Estimates, from a fitted model

Columns: ML-estimated melting point [K]; ML-estimated Debye temperature Θ_D [K]; ML-estimated thermal conductivity [W/m·K]; ML-estimated enthalpy of formation ΔH_f [eV/atom]; ML-estimated atomic volume Ω [Å³]
NaTe | 820, 170, 0.98, -0.8, 32.0
Ag3F8Sb | 705, 196, 0.77, -1.8, 14.48
Na17Sn4 | 773, 220, 0.97, -0.24, 30.5
Ba3MoO6 | 1904, 266, 1.27, -2.8, 16.78
Co2GeZr | 1776, 394, 17.7, -0.60, 13.71
Ta0.33Fe0.67 (R-3m) | 2109, 404, 12.6, -0.15, 13.09
BCsSe2 | 772, 119, 1.24, -0.79, 32.5
GdS4 | 1191, 259, 2.11, -1.3, 22.2
KSe4 (Pbcm) | 587, 150, 0.85, -0.44, 30.3
Ni3Ge2Se2 | 962, 282, 13.8, -0.32, 15.66
GeLa2 (Pnma) | 1684, 211, 2.44, -0.72, 30.5
Al14Cr3Fe3 | 1367, 534, 4.86, -0.23, 14.01
Fe3Si3Te24Zr4 | 1062, 179, 0.90, -0.45, 28.9
YbP3 (Pmmn) | 1365, 310, 3.96, -0.80, 18.75
Ca3Cl4GdPS | 1359, 282, 1.38, -2.4, 25.3
CeIr6V27 | 1913, 385, 16.8, -0.31, 14.21